These calculated values have been blurred a little, so none is exact

Compound  Case  Theory  Remark  Thermodynamic charge transition level (0/-2) from the valence band [eV]
monoclinic HfO2  La at a site normally held by Hf next to interstitial F  approximate HSE06  the host may rearrange around La_Hf–F_i(0)  1.73